These calculated values have been blurred a little, so none is exact

approximate HSE06 predicts that substitutional beryllium on the carbon sublattice paired with substitutional germanium on the carbon sublattice in diamond (remark: at or just beyond a band edge in HSE06) has a transition level above valence band (+1/0) of -0.26 eV. approximate HSE06 predicts that B on Si's site next to P on Si's site in orthorhombic Si2N2O has a 0/-2 level, VBM-referenced of 5.29 eV. approximate HSE06 gives a complex of Zn at a site normally held by Al and a single Al vacancy at nearest-neighbour separation in wurtzite AlN (remark: Zn_Al–v_Al(+1) can rearrange into a lower defect; Zn_Al–v_Al can rearrange into a lower defect) a transition level above valence band (+1/0) of 0.39 eV. approximate HSE06 predicts that the F_S-Re_Mo complex in 2H-MoS2 (space group P63/mmc) has a thermodynamic charge transition level (+1/0) from the valence band of 0.24 eV. approximate HSE06 predicts that a complex of Ga substituting for Zn and an extra, interstitial H atom in wurtzite ZnO (remark: at or just beyond a band edge in HSE06) has a +2/0 level, VBM-referenced of 2.49 eV. approximate HSE06 gives a single Ga vacancy paired with one Cd atom in place of a host Ga atom at nearest-neighbour distance in wurtzite GaN (remark: Cd_Ga–v_Ga(+2) can rearrange into a lower defect; the host may rearrange around Cd_Ga–v_Ga(+2); Cd_Ga–v_Ga(+1) can rearrange into a lower defect; the host may rearrange around Cd_Ga–v_Ga(+1); Cd_Ga–v_Ga can rearrange into a lower defect) a +2/+1 level relative to the VBM of 0.14 eV. approximate HSE06 predicts that the N_O substitutional defect as a nearest neighbour of Al substituting for Si in α-quartz SiO2 has a E(+1/0) − E_VBM of 1.26 eV. approximate HSE06 gives a single Cl atom replacing O next to the Be_Ga substitutional defect in beta-Ga2O3 (space group C2/m) an energy of the +2/+1 transition above the valence band top of 0.19 eV. approximate HSE06 gives the nearest-neighbour pair of the Zn-on-Ga substitution and the Ga monovacancy in InGaZnO4 (space group P2/m) (an ordered alloy) (remark: Zn_Ga–v_Ga(+1) can rearrange into a lower defect; the host may rearrange around Zn_Ga–v_Ga(+1); the host may rearrange around Zn_Ga–v_Ga(0)) a (+1/0) level measured from the valence band maximum of 0.31 eV. approximate HSE06 predicts that a F_i interstitial beside zirconium in place of one hafnium atom in baddeleyite-type HfO2 (remark: the host may rearrange around Zr_Hf–F_i(0); Zr_Hf–F_i can rearrange into a lower defect) has a ε(0/-1) − E_V of 1.47 eV. approximate HSE06 gives an Al atom occupying a Si site in beta-SiC (remark: Al_Si(0) may not be converged) a thermodynamic charge transition level (0/-1) from the valence band of 0.02 eV. approximate HSE06 predicts that a missing Ge atom in α-quartz GeO2 (space group P3121) (remark: v_Ge(-4) may not be converged; v_Ge can rearrange into a lower defect) has a transition level above valence band (-2/-4) of 3.78 eV. approximate HSE06 gives a germanium atom occupying an aluminum site in alpha-Al2O3 (space group R-3c) (remark: some electrons of Ge_Al(-3) may be the host's own) a ε(-1/-3) above the valence band maximum of 7.74 eV. approximate HSE06 gives a C atom occupying a B site paired with a C atom occupying a N site in cubic BN a +1/0 level, VBM-referenced of 0.29 eV. approximate HSE06 gives N on the O site paired with Y replacing a Hf atom in hafnon, HfSiO4 a thermodynamic charge transition level (-1/-2) from the valence band of 3.01 eV. approximate HSE06 gives a complex of the N-on-O substitution and C at a site normally held by O at nearest-neighbour separation in c-In2O3 (remark: C_O–N_O(+5) may not be converged) a transition level above valence band (+5/+3) of 1.84 eV. approximate HSE06 gives a vacancy left by a missing Al atom with the O vacancy as its nearest neighbour in rhombohedral LaAlO3 a position of the -1/-2 level above the VBM of 4.59 eV. approximate HSE06 gives a vacancy of Si next to interstitial O in β-Si3N4 (remark: v_Si–O_i(-1) can rearrange into a lower defect; v_Si–O_i(-2) can rearrange into a lower defect; v_Si–O_i can rearrange into a lower defect) a ε(-1/-2) referenced to the valence band edge of 2.71 eV. approximate HSE06 predicts that the nearest-neighbour configuration of one In atom in place of a host Ga atom and Cu occupying one Ga site in zinc-blende GaAs has a -1/-2 level relative to the VBM of 0.67 eV. approximate HSE06 gives Ga on Sn's site next to interstitial H in rutile SnO2 a +1/0 thermodynamic level (from VBM) of 0.21 eV. approximate HSE06 gives Hf at a site normally held by La and an extra O atom between lattice sites side by side in hexagonal La2O3 (space group P-3m1) a +2/+1 level, VBM-referenced of 0.59 eV. approximate HSE06 gives Ga on Mg's site next to a vacancy of O in MgO (space group Fm-3m) a transition level above valence band (+1/0) of 5.38 eV. approximate HSE06 predicts that a single Ta atom replacing Zr next to substitutional N on the O site in m-ZrO2 has a 0/-1 level relative to the VBM of 5.29 eV. approximate HSE06 predicts that O vacancy in wurtzite BeO (space group P63mc) has a thermodynamic charge transition level (+1/0) from the valence band of 3.98 eV.